ML estimates for known or invented materials (not calculations)

ML-r²SCAN+rVV10 on a learned potential's paths run on orthorhombic Sb2Sr2Zn (Ibam), interstitial Sb (Sb_i) diffusion, path: the easiest finished: migration barrier = 0.47 eV
ML-HSE06 on a learned potential's paths run on orthorhombic nickel dioxide (Pnma), O vacancy diffusion, ion charge: -2, path: the easiest finished: migration barrier = 1.84 eV
ML-r²SCAN on a learned potential's paths run on orthorhombic thorium(IV) nitride (Pnma), N vacancy diffusion, ion charge: -3, path: the easiest finished: migration barrier = 1.08 eV
ML-r²SCAN on a learned potential's paths run on tetragonal Al2GeMgN4 (I-42m), interstitial Mg (Mg_i) diffusion, ion charge: 2, path: the easiest finished: migration barrier = 1.49 eV
ML-r²SCAN on a learned potential's paths run on orthorhombic AuCaSc (Pnma), Au vacancy diffusion, path: the easiest finished: migration barrier = 1.80 eV
ML-HSE06 on a learned potential's paths run on monoclinic S5SeSr6 (C2/m), interstitial Sr (Sr_i) diffusion, ion charge: 3, path: the easiest finished: migration barrier = 1.00 eV
ML-r²SCAN+rVV10 on a learned potential's paths run on monoclinic In8N3P2Sb3 (P21/m), In vacancy diffusion, ion charge: 3, path: the easiest finished: migration barrier = 1.00 eV
ML-r²SCAN+U on a learned potential's paths run on monoclinic Ba2BiO6Pb (C2/m), O vacancy diffusion, ion charge: -2, path: the easiest finished: migration barrier = 0.78 eV
ML-r²SCAN on a learned potential's paths run on monoclinic Ge32Hg12Mg6Se3Zn16 (Cm), interstitial Zn (Zn_i) diffusion, path: the easiest finished: migration barrier = 0.44 eV
ML-HSE06 on a learned potential's paths run on monoclinic Ge3In2MgTe2 (C2), Te vacancy diffusion, ion charge: -2, path: the easiest finished: migration barrier = 1.33 eV
ML-r²SCAN on a learned potential's paths run on triclinic CuFe7O6 (P1), interstitial Fe (Fe_i) diffusion, ion charge: 1, path: the easiest finished: migration barrier = 0.92 eV
ML-HSE06 on a learned potential's paths run on cubic rubidium cadmium fluoride (Pm-3m), Rb vacancy diffusion, ion charge: 1, path: the easiest finished: migration barrier = 1.42 eV
ML-r²SCAN+U on a learned potential's paths run on double perovskite barium nickel tungstate, interstitial O (O_i) diffusion, path: the easiest finished: migration barrier = 1.08 eV
ML-r²SCAN on a learned potential's paths run on cubic aluminum nitride (F-43m), interstitial Al (Al_i) diffusion, ion charge: 3, path: the easiest finished: migration barrier = 2.60 eV
ML-r²SCAN on a learned potential's paths run on tetragonal PPd5V (P4/mmm), Pd vacancy diffusion, path: the easiest finished: migration barrier = 0.98 eV
ML-r²SCAN on a learned potential's paths run on orthorhombic Mn3Nb4Ru (Pmmm), interstitial Mn (Mn_i) diffusion, path: the easiest finished: migration barrier = 0.63 eV
ML-HSE06 on a learned potential's paths run on monoclinic C3Ca2MgO9 (C2/c), Mg vacancy diffusion, ion charge: 2, path: the easiest finished: migration barrier = 1.70 eV
ML-HSE06 on a learned potential's paths run on M-LiO8Ta3, interstitial O (O_i) diffusion, ion charge: 2, path: the easiest finished: migration barrier = 0.86 eV
ML-r²SCAN on a learned potential's paths run on tetragonal Ag4Mg5Sc (P4/mmm), Ag vacancy diffusion, path: the easiest finished: migration barrier = 0.77 eV
ML-r²SCAN on a learned potential's paths run on Cs2Cr(NO)F5·2H2O (P21/c), Cs migration by the vacancy mechanism, charge: 1, path: the easiest finished: migration barrier = 0.57 eV
ML-HSE06 on a learned potential's paths run on monoclinic Ac5Nb2O12 (C2/m), Ac vacancy diffusion, ion charge: 3, path: the easiest finished: migration barrier = 2.35 eV
ML-r²SCAN+rVV10 on a learned potential's paths run on AcBiO2Te (Cmcm), Ac migration by the interstitial mechanism, charge: 2, path: the easiest finished: migration barrier = 1.14 eV
ML-HSE06 on a learned potential's paths run on rhombohedral bismuth sulfide (R-3m), Bi vacancy diffusion, ion charge: 3, path: the easiest finished: migration barrier = 1.19 eV
ML-HSE06 on a learned potential's paths run on AcAuAsH (P3m1), Au migration by the vacancy mechanism, path: the easiest finished: migration barrier = 1.05 eV
ML-r²SCAN on a learned potential's paths run on monoclinic Hf2In2N3 (C2/m), N vacancy diffusion, path: the easiest finished: migration barrier = 1.76 eV
ML-r²SCAN+rVV10 on a learned potential's paths run on monoclinic ClPbSe (C2/m), interstitial Pb (Pb_i) diffusion, ion charge: 1, path: the easiest finished: migration barrier = 0.44 eV
ML-HSE06 on a learned potential's paths run on orthorhombic strontium oxide (Pbcm), Sr vacancy diffusion, ion charge: 2, path: the easiest finished: migration barrier = 1.09 eV
ML-r²SCAN+rVV10 on a learned potential's paths run on zinc telluride, Zn vacancy diffusion, ion charge: 2, path: the easiest finished: migration barrier = 1.27 eV
ML-r²SCAN on a learned potential's paths run on BeF2 (P1), Be migration by the interstitial mechanism, charge: 2, path: the easiest finished: migration barrier = 0.61 eV
ML-r²SCAN+rVV10 on a learned potential's paths run on HfSnS4 (P2/m), S migration by the vacancy mechanism, charge: -2, path: the easiest finished: migration barrier = 1.16 eV
ML-r²SCAN on a learned potential's paths run on Nb2O5 (C2/c), O migration by the vacancy mechanism, charge: -2, path: the easiest finished: migration barrier = 1.13 eV
ML-HSE06 on a learned potential's paths run on orthorhombic Be5N8Ta2Zr2 (Pna21), Be vacancy diffusion, ion charge: 2, path: the easiest finished: migration barrier = 1.78 eV